About these data: all values are estimated by a machine-learned model of the named method and are neither calculated nor measured. Some random noise has been added.

We report the ML-HSE06 binding energy for the 1NN complex of O on a host lattice site with Mn at an interstitial site in germanium (remark: all defects neutral) as 2.77 eV.
The table lists the ML-HSE06 defect binding energy (pair and separate parts all uncharged, positive means bound) for the Zn_i defect and Se on the O sublattice on neighbouring sites in rutile GeO2 as about -0.31 eV.
For reference, the ML-r2SCAN+rVV10 work of separation for Os(0001) on B-type pentoxide-type Nb2O5(110) with 10.9 atoms of H per square nanometre between them (remark: this method failed a lab check: a work of adhesion's change between two substrates) is 1.31 J/m².
In this work, the neutral complex binding energy for a pair of adjacent defects in Si comprising one Cl atom in place of a host Si atom and a single Pt atom replacing Si at the ML-HSE06 level is 2.12 eV.
According to ML-r2SCAN, the segregation energy (minimum dopant energy over interface sites minus its energy within the semiconductor) for an interface between HfSn and Si(001) containing the vanadium interstitial (remark: an idealized interface) equals about -2.3 eV.
Note on a substitutional B atom at the plane of contact between HfH2 and Si(001) (remark: an idealized interface): segregation energy (best interface site versus semiconductor bulk, negative values favour pile-up) with ML-r2SCAN is -1.2 eV.
System: an overlayer of Ag(111) on Ti-ended Ti5Si3(0001) (Mn5Si3 structure) with Cl impurities at 1.0e15 cm⁻² at the buried interface (remark: not checked against measurements); functional: ML-r2SCAN; relaxed adhesion energy (work per area to split the interface, minimized over which surface keeps the impurity): 0.2 J/m².
Based on ML-HSE06, the association energy (energy released on pairing, with all species neutral) for an extra Mo atom between lattice sites and Pd at an interstitial site side by side in ZrSiO4 is estimated at 1.82 eV.
We consider the Mo(110)/SrO-ended cubic perovskite-type SrTiO3(001) junction incorporating Mg at a dose of 1.3e15 cm^-2 (remark: not checked against measurements), for which the ML-r2SCAN relaxed film-substrate work of separation is 1.0 J/m².
Going by ML-HSE06, the total association energy (energy released when the vacancy and all dopants come together, all species neutral) for the vacancy-centred Zn2As2V cluster in silicon should be 7.46 eV.
In the ML-HSE06 description of the Na_Ga substitutional defect adjacent to the F interstitial in GaN (P63mc), the association energy (energy released on pairing, with all species neutral) is 1.09 eV.
ML-r2SCAN puts the dopant segregation energy (positive if the dopant prefers the semiconductor interior to every interface site) for one Mo atom in an interstitial position at the plane of contact between Ru2Si and SiGe(110) (remark: an idealized interface) at -1.3 eV.
Note on S at a site normally held by Sb next to a single Br atom replacing Sb in GaSb: binding energy (drop in energy from two distant neutral defects to one neutral pair) with ML-HSE06 is 0.17 eV.
For the interface between Rh(001) and δ-MoN-type MoN(10-11) containing an amount of Cl equivalent to 0.42 ML (remark: not checked against measurements), the work of separation after relaxation at the ML-r2SCAN level of theory is 0.6 J/m².
The ML-HSE06 prediction for the neutral-pair binding energy of the Bi-on-C substitution paired with the Ti-on-Si substitution at nearest-neighbour distance in SiC (F-43m) is 0.9 eV.
For reference, the ML-HSE06 pair binding energy (neutral charge states, negative if unbound) for an extra vanadium atom between lattice sites directly beside the Ag_i defect in germanium is 0.9 eV.
Next is a single F interstitial attached to a vacancy with three Ga on neighbouring lattice sites in silicon, where ML-HSE06 puts the interstitial detachment energy (cost of moving the added interstitial far from the cluster, all species neutral) at 2.95 eV.
